Estimated by a model fitted to DFT

ML-r2SCAN+rVV10 run on cubic CoAl(111)/hexagonal NbN(10-10) interface finished: work of separation = 3.3 J/m²